Wherever a method is named below, the value is a machine-learned estimate of what it would give, not a calculation or measurement. Some random noise has been added.

The relaxed interfacial work of separation that ML-r2SCAN assigns to Rh(001) bonded to SnO2(110) (rutile structure) with Cl at a coverage of 3/4 ML in between (remark: not checked against measurements) is about 0.2 J/m2.
For the neutral-interstitial binding energy for a complex of one vacancy and three As on adjoining lattice sites in Si (Fd-3m) after capturing a single Zn interstitial, the ML-HSE06 value is about 4.4 eV.
We report the ML-r2SCAN segregation energy (final minus initial energy as the dopant leaves the semiconductor interior for the best interface site) for the C_i defect where Lu meets Si(111) (remark: an idealized interface) as about -3.0 eV.
When an extra Nb atom between lattice sites at the boundary between Si(001) and a film of amorphous Si0.7Ge0.3O2 (remark: an idealized interface; a learned potential made the glass) is treated with ML-r2SCAN, the best-site segregation energy (interface minus semiconductor interior) is -3.6 eV.
This section concerns ZnTe (F-43m) containing Br substituting for Te and an interstitial Sc atom as nearest neighbours (remark: all defects neutral), whose defect-defect binding energy in ML-HSE06 is 0.1 eV.
In the ML-r2SCAN description of the Rh(001)/CaTiO3(100) (orthorhombic perovskite structure) interface after the addition of 12.3 atoms of O per square nanometre (remark: not checked against measurements), the relaxed separation energy per unit area is 0.2 J/m².
ML-HSE06 predicts the interstitial detachment energy (cost of moving the added interstitial far from the cluster, all species neutral) for the B interstitial attached to a monovacancy with two Zn substituted in its first shell in Si (Fd-3m) to be 4.94 eV.
Checked the ML-HSE06 binding energy (separated minus paired, all defects neutral) for polar orthorhombic HfO2 containing a single Bi atom replacing O and substitutional As on the Hf site as nearest neighbours and got 6.2 eV.
Property: segregation energy; system: Ni2Si (Co2Si type) on Ge(111) with a substitutional C atom at the interface (remark: an idealized interface); ML-r2SCAN value: -0.3 eV.
Within the ML-HSE06 approximation, the binding energy for a single Sn vacancy and Fe occupying one Sn site side by side in SnO2 (P42/mnm) (remark: all defects neutral) takes the value 1.75 eV.
Property: work of separation (relaxed separated slabs minus the joined interface, per unit area, with the impurity on its preferred side); system: Sn(100) in contact with Li3PO4(110) (lithiophosphate structure) across an interface containing 0.83 ML of Mg (remark: not checked against measurements); ML-r2SCAN value: 0.40 J/m2.
ML-HSE06 puts the binding energy (cost of moving the two defects far apart, all species neutral) for a complex of the Sc interstitial and S occupying one O site at nearest-neighbour separation in hexagonal La2O3 at 0.1 eV.
